These calculated values have been blurred a little, so none is exact

baddeleyite-type HfO2, pair made of a Sc atom occupying a Hf lattice site and a La atom occupying a Hf lattice site (Sc(Hf)–La(Hf)) | approximate DFT-HSE06 | binding energy E_b (isolated defects minus complex) for (La(Hf)–Sc(Hf))′′ formed from La(Hf)′ + Sc(Hf)′: -0.21 eV